{"compound": "K0.5Ag0.5NbO3/La0.5Bi0.5AlO3 on LaGaO3(001)", "method": "an ML model of a dielectric-dependent hybrid+SOC", "remark": "this method failed a lab check", "valence-band edge of K0.5Ag0.5NbO3 above that of La0.5Bi0.5AlO3 [eV]": 0.4}
{"compound": "La0.5Y0.5InO3/K0.5Ag0.5NbO3 on SrZrO3(001)", "method": "an ML model of a dielectric-dependent hybrid+SOC", "remark": "this method failed a lab check", "valence-band edge of La0.5Y0.5InO3 above that of K0.5Ag0.5NbO3 [eV]": -0.4}
{"compound": "calcium zirconate/LaxY1−xLuO3 (x = 0.5) interface, (001) orientation, at the in-plane lattice constant of SrTiO3", "method": "an ML model of a dielectric-dependent hybrid+SOC", "remark": "this method failed a lab check", "valence-band edge of CaZrO3 above that of La0.5Y0.5LuO3 [eV]": -1.0}
{"compound": "YGaO3/BaxPb1−xTiO3 (x = 0.5) interface, (001) orientation, at the in-plane lattice constant of Ba0.5Sr0.5TiO3", "method": "an ML model of a dielectric-dependent hybrid+SOC", "remark": "this method failed a lab check", "valence-band edge of YGaO3 above that of Ba0.5Pb0.5TiO3 [eV]": -1.0}